Learned estimates of DFT results (not calculations).

ML-r2SCAN gives O4RbSbTi [P2_13, cubic] (remark: without LO-TO splitting) a highest Γ-point phonon frequency of 898 cm⁻¹.

ML-r²SCAN+rVV10 with HSE06 band edges predicts that Au(111) on Mg-ended KMgF3(001) (cubic perovskite structure) has a Schottky barrier Φ_n of 5.48 eV.